Calculated results with some random noise added

A defect pair of a Zn substitutional on Al and a Zr substitutional on Al (ZnAl–ZrAl) in α-aluminum(III) oxide (space group R-3c) was studied in approximate HSE (remark: Zn_Al–Zr_Al(-3) has rearranged away from the named sites; some electrons of Zn_Al–Zr_Al(-3) may be the host's own), where its binding energy (Fermi energy at the conduction band edge, positive if bound) equals -0.16 eV.
Within approximate HSE, a defect pair of a Ca substitutional on Hf and a Sn substitutional on Hf (CaHf–SnHf) in baddeleyite-type hafnium(IV) oxide (remark: some electrons of Ca_Hf–Sn_Hf(-4) may be the host's own) is found to have a binding energy (Ca_Hf²⁻ + Sn_Hf²⁻ -> (Ca_Hf-Sn_Hf)⁴⁻, positive if bound) of -0.49 eV.
A defect pair of a Ca substitutional on Ga and a F interstitial defect (Ca_Ga–F_i) in hexagonal gallium mononitride was studied in approximate HSE (remark: Ca_Ga–F_i can rearrange into a lower defect; F_i can rearrange into a lower defect), where its binding energy (Fermi energy at the conduction band edge, positive if bound) equals -0.07 eV.
Within approximate HSE, a defect pair of an As-on-Ga antisite and a Cu substitutional on Ga (AsGa–CuGa) in cubic gallium monoarsenide is found to have a binding energy (As_Ga⁺ + Cu_Ga²⁻ -> (As_Ga-Cu_Ga)⁻, positive if bound) of 0.56 eV.